Rough figures, taken from calculations and perturbed at random

We ran approximate HSE06 on Al diffusing interstitially in α-quartz GeO2 (charge state +3) and found that its migration barrier (along [0 0 1]) is 1.33 eV.